Estimates, from a fitted model

Columns: ML-estimated refractive index; ML-estimated ε_0; ML-estimated band gap [electron-volts]; ML-estimated volume per atom [Å³ per atom]; ML-estimated total thermal conductivity [W m⁻¹ K⁻¹]
Y₂(SO₄)(TeO₃)₂, 1.9 13.5 4.46 14.1 1.45
RbZrPO₅, 1.7 12.0 5.32 14.9 2.40
NaBe₄AsO₇, 1.6 7.0 5.91 10.0 3.66
Mn₀.₄Cu₀.₆O, 3.1 13.6 1.26 10.8 4.76
K₂SrH₄O₂Cl₄, 1.6 6.4 6.73 18.5 0.87
NiCr1.8Rh0.2O4, 2.3 10.7 2.53 10.1 6.4
Cs2ZnHgCl6, 1.8 9.7 3.54 30 0.64
Mn₃S₂O₉, 1.6 8.4 5.79 12.3 2.63